Estimates, from a fitted model

Columns: ML-estimated lattice parameter [Å]; ML-estimated Debye temperature [kelvin]; ML-estimated thermal conductivity k [W/(m K)]
Tl2B12F12 (space group #202): 11.51 207 1.51
Pd2Fe3Sm (space group #191): 5.200 300 16.3
Ti3P-type Ta3Ge: 8.57 267 2.89
Li8In3 (space group R-3m): 5.273 281 35.7
P0.22Ti0.78O2 (space group #136): 5.617 685 3.86
Ni2La3Ba2Se3 (space group #139): 5.062 194 3.18
TlK (space group #142): 9.60 123 2.14
Al2TbB2 (space group #139): 4.211 545 39.5
SrLi2SiS4 (space group #121): 6.54 347 2.35
Aurivillius-phase Bi2Nb2BaO9: 4.033 355 1.40
NaSmFe4O8 (space group F-43m): 8.15 468 3.71
Eu0.95Ca0.05Ni4P12 (space group Im-3): 8.64 495 6.8
TiFeBi0.8Nd0.2BaO6 (space group #99): 3.898 376 1.80
LaO0.6F0.4BiSe2 (space group #129): 4.121 201 1.14
CuPRh (space group #189): 6.217 300 11.8
Ni0.44Cu0.56Fe2O4 (space group #227): 8.50 499 5.5
Fe3As4O6F6 (space group #160): 8.16 333 1.80
TaV0.4Cr0.6B4 (space group #191): 3.225 768 40.4
ZnMg3SiN4 (space group I41/a): 7.92 659 4.57
Ti2Ni2La2Sr2O11 (space group #123): 4.012 481 2.46
Ta6Ni16Al7 (space group Fm-3m): 7.58 293 8.4
PtLaSb2 (space group #129): 4.554 222 8.7
RbZnAs (space group P63/mmc): 4.275 238 3.12
ZnC2Pt2O6F6 (space group #148): 6.32 278 2.23
LaBa0.05Sr0.95CrO4 (space group #139): 3.873 472 2.65
Bi2Mn2Sr (space group #164): 4.683 188 3.42
CaSi0.25Al0.75Pb (space group #191): 6.255 210 5.9
Mn2.32Fe0.68Sn (space group P63/mmc): 5.984 309 4.31
Ce3Sb4Ru3 (space group #220): 9.34 249 2.05
Na2RbSi12B3O30 (space group #192): 10.10 587 2.25
NbInAs (space group P4/nmm): 3.784 291 6.2
PdMnRhCo (space group #225): 3.821 345 49.2